Neural-network predictions (not calculations)

We ran ML-HSE06 on Zr replacing La in LaBi$_3$Te$_6$ (P2$_1$/m) (remark: further charges may be stable) and found that its transition level ε(+/0) measured from the VBM is 0.94 eV.
We ran ML-r2SCAN+rVV10 with HSE06 band edges on F on Se's site in TlLuSe3 (C2/m) (remark: further charges may be stable) and found that its transition level ε(+/0) measured from the VBM is 0.98 eV.
We ran ML-r2SCAN with HSE06 band edges on Nb replacing Ti in Ba$_4$Ti$_3$O$_{10}$ (Fmm2) (remark: further charges may be stable) and found that its transition level ε(+/0) measured from the VBM is 3.50 eV.
When Sb replacing Sn in Cd$_2$SnSiAs$_4$ (I$\bar{4}$) is calculated with ML-r2SCAN+rVV10 with HSE06 band edges (remark: further charges may be stable), the transition level ε(+/0) measured from the VBM is 0.89 eV.
We ran ML-HSE06 on In replacing vanadium in zinc pyrovanadate (C2/c) (remark: further charges may be stable) and found that its transition level ε(+/0) measured from the VBM is 1.32 eV.
When Br replacing Se in MgSe$_2$ (Pa$\bar{3}$) is calculated with ML-r2SCAN with HSE06 band edges (remark: further charges may be stable), the transition level ε(+/0) measured from the VBM is 0.59 eV.
We ran ML-r2SCAN with HSE06 band edges on interstitial Mo in Sr3MoAs4 (Pmn21) (remark: further charges may be stable) and found that its transition level ε(+/0) measured from the VBM is 0.83 eV.
We ran ML-HSE06 on a S vacancy in Hf$_2$SnGeS$_6$ (Pnma) (remark: further charges may be stable) and found that its transition level ε(+/0) measured from the VBM is 1.00 eV.
We ran ML-r2SCAN with HSE06 band edges on Cl replacing O in cubic Zn$_2$Ti$_3$O$_8$ (remark: further charges may be stable) and found that its transition level ε(+/0) measured from the VBM is 3.94 eV.
We ran ML-HSE06 on the Hf self-interstitial in Hf$_4$MgN$_6$ (I4$_1$/amd) (remark: further charges may be stable) and found that its transition level ε(+/0) measured from the VBM is 1.74 eV.
We ran ML-DD-RSH-CAM on Ru replacing Li in orthorhombic LISe (remark: further charges may be stable) and found that its transition level ε(+/0) measured from the VBM is 2.51 eV.
We ran ML-r2SCAN with HSE06 band edges on a P vacancy in Sr$_3$Sc$_2$P$_4$ (C2/c) (remark: further charges may be stable) and found that its transition level ε(+/0) measured from the VBM is 1.60 eV.
We ran ML-HSE06 on Gd replacing Ba in Ba$_3$Sr$_3$Sb$_2$N$_2$ (P6$_3$/mmc) (remark: further charges may be stable; 4f levels left out) and found that its transition level ε(+/0) measured from the VBM is 1.35 eV.
We ran ML-r2SCAN with HSE06 band edges on interstitial H in Al2W3N6 (P6322) (remark: further charges may be stable) and found that its transition level ε(+/0) measured from the VBM is 1.11 eV.
When Se on Zn's site in Zn4BaSe5 (I-4m2) is calculated with ML-HSE06 (remark: further charges may be stable), the transition level ε(+/0) measured from the VBM is 0.45 eV.
When the S self-interstitial in bismuth trisulfide (R$\bar{3}$m) is calculated with ML-r2SCAN+rVV10 with HSE06 band edges (remark: further charges may be stable), the transition level ε(+/0) measured from the VBM is 0.57 eV.
We ran ML-HSE06 on Mn replacing Si in Cd$_2$SnSiP$_4$ (I$\bar{4}$) (remark: further charges may be stable) and found that its transition level ε(+/0) measured from the VBM is 0.12 eV.
When a Sc vacancy in ScAl$_3$N$_4$ (P6$_3$mc) is calculated with ML-r2SCAN with HSE06 band edges (remark: further charges may be stable), the transition level ε(+/0) measured from the VBM is 1.61 eV.
When Ti replacing Zr in BaZrN$_2$ (P4/nmm) is calculated with ML-r2SCAN with HSE06 band edges (remark: further charges may be stable), the transition level ε(+/0) measured from the VBM is 0.05 eV.
When O on S's site in CuAlGeS4 (I-4) is calculated with ML-r2SCAN with HSE06 band edges (remark: further charges may be stable), the transition level ε(+/0) measured from the VBM is 0.15 eV.
When K replacing Ba in Ba(AsF$_6$)F (P$\bar{1}$) is calculated with ML-r2SCAN with HSE06 band edges (remark: further charges may be stable), the transition level ε(+/0) measured from the VBM is 0.68 eV.
We ran ML-DD-RSH-CAM on S on P's site in LaSiP3 (P21/c) (remark: further charges may be stable) and found that its transition level ε(+/0) measured from the VBM is 1.23 eV.
We ran ML-r2SCAN with HSE06 band edges on Cl replacing O in Cs$_5$BiMo$_4$O$_{16}$ (C2/c) (remark: further charges may be stable) and found that its transition level ε(+/0) measured from the VBM is 3.21 eV.
We ran ML-HSE06 on In replacing Sn in SnSeS (P3m1) (remark: further charges may be stable) and found that its transition level ε(+/0) measured from the VBM is 0.37 eV.